Surrogate-model predictions

{"compound": "silicon", "system": "Be substituting Si and migrating via a Si vacancy, q = -1", "method": "estimated r2SCAN", "kinetic barrier to long-range diffusion [eV]": 1.74}
{"compound": "In2O3", "space_group": "Ia-3", "system": "Br in interstitial configuration in charge state +3, bixbyite", "method": "ML-r2SCAN", "migration barrier [eV]": 1.48}
{"compound": "wurtzite GaN", "system": "mobile interstitial Fe with charge 0", "method": "surrogate HSE06", "migration barrier [eV]": 0.92}
{"compound": "Al2O3", "space_group": "R-3c", "system": "Li_Al–V_Al pair with charge -5, corundum", "method": "ML-estimated r2SCAN", "migration barrier [eV]": 2.2}
{"compound": "SnO", "space_group": "P4/nmm", "system": "+1 state of W_int, tetragonal", "method": "ML-predicted HSE06", "long-range migration barrier [eV]": 1.21}
{"compound": "WSe2", "space_group": "P63/mmc", "system": "Si migration by the interstitial mechanism, bulk 2H, charge 0", "method": "ML-estimated HSE06", "migration barrier [eV]": 0.9}
{"compound": "AlAs", "system": "Mo_i^+1, zinc-blende", "method": "ML-estimated r2SCAN", "kinetic barrier to long-range diffusion [eV]": 1.5}
{"compound": "ZrO2", "system": "diffusing Na interstitials carrying total charge +1, monoclinic", "method": "estimated HSE06", "migration enthalpy [eV]": 2.29}
{"compound": "HfO2", "space_group": "P21/c", "system": "+3 state of substitutional P on the O sublattice diffusing with a O vacancy, monoclinic", "method": "estimated HSE06", "migration barrier [eV]": 2.45}
{"compound": "YOF", "system": "Sb(i), q = +3, rhombohedral", "method": "surrogate r2SCAN", "activation energy for migration [eV]": 1.94}
{"compound": "SiC", "space_group": "F-43m", "system": "Cr in interstitial configuration with charge +2, 3C", "method": "ML-predicted r2SCAN", "diffusion barrier [eV]": 3.26}
{"compound": "bixbyite Sc2O3", "system": "Cu in interstitial configuration in the +1 charge state", "method": "ML-predicted r2SCAN", "migration enthalpy [eV]": 0.85}